Predictions of a model fitted to DFT for possibly hypothetical materials.

Calculations on InTa3N6 (space group P1) with ML-r²SCAN yield an estimated least direct gap of 1.56 eV.
With ML-GW (G0W0@r2SCAN), we obtain for GeVO4 (space group I41md) an estimated least direct gap of 1.94 eV.
With ML-HSE, we obtain for Co3SnO6 (space group P2/m) an estimated least direct gap of 2.56 eV.
With ML-r2SCAN+rVV10, we obtain for La3ScGe2Cl4 (space group C2/c) an estimated least direct gap of 0.39 eV.
With ML-r2SCAN+U, we obtain for CaTi7Mn3W2O24 (space group Fd-3) an estimated least direct gap of 1.45 eV.
With ML-r²SCAN, we obtain for NaYPdF6 (space group P42nm) an estimated least direct gap of 2.44 eV.
With ML-HSE, we obtain for TbCrMo5S8 (space group P1) (remark: 4f levels left out) an estimated least direct gap of 1.22 eV.
With ML-HSE, we obtain for CsCrSnO6 (space group P21/c) an estimated least direct gap of 3.26 eV.
Calculations on K5Na3Ti5Ag2F30 (space group P2) with ML-r²SCAN yield an estimated least direct gap of 2.68 eV.
Calculations on AcCrTeO6 (space group P312) with ML-r2SCAN+U yield an estimated least direct gap of 3.13 eV.
Calculations on MgSb2At2 (space group R-3m) with ML-vdW-DF-cx yield an estimated least direct gap of 0.56 eV.
With ML-HSE, we obtain for C7HClKYO4 (space group P21/c) an estimated least direct gap of 3.75 eV.